Estimates, from a fitted model

Each compound, then its ML-estimated band gap energy [eV]
NaAgS4 (sodium silver sulfide) is 2.19
Cu12As4O13 is 2.29
BaCdSiS4 is 3.74
Zr0.2037Rh0.7663Se2 (zirconium rhodium selenide) is 0.66
MnN2O2S2 is 2.72
Br6GeK2Sn is 2.44
SiSrHgS4 is 3.23
BaRu2O6 (barium ruthenium oxide) is 0.39
Tm3NaAs2O10 is 5.24
As0.01P0.99I3 is 2.51
FeVS4 (iron vanadium sulfide) is 0.68
KAgSnSe3 (potassium silver tin selenide) is 1.61
InCu0.25Ag0.75GeSe4 is 1.52
K6Ag4HgSe6 is 1.55
LuInS3 (lutetium indium sulfide) is 2.29
LaC8O6F4 is 4.19
BaSeMo2O9 is 3.07
La4.4Y0.6Cu6.33S7O4 is 2.14
Gd2S4Yb is 1.63
CsYCdS3 (cesium yttrium cadmium sulfide) is 3.25
Sr0.98Ba0.02Rh2P4O14 is 2.46
YbTe2Tl is 0.85
C0.32B0.68 is 1.81
Rb3Sb0.7As0.3 is 0.84
HfTaFe3N6 (hafnium tantalum iron nitride) is 0.90
Li3Mg2SbO6 is 5.18
KNdTa2O7 (potassium neodymium tantalum oxide) is 3.89
In2FeS3.8Se0.2 is 1.39
Ga0.04Al0.96Sb (gallium aluminum antimonide) is 1.60
Zn0.4Mn0.6GeO3 is 3.44
Ba2ScIn0.4Ga0.6Te5 is 1.08
Li0.75Zn0.25NbO3 (R3c) is 3.70